crystal; functional; remark; density [g/cm³]
amorphous Si37Sn14Ta32Se17; ML-r2SCAN+rVV10; a learned potential made the glass; 8.37
amorphous Fe65Si35 oxynitride with 12% N; ML-r2SCAN+rVV10; a learned potential made the glass; 3.99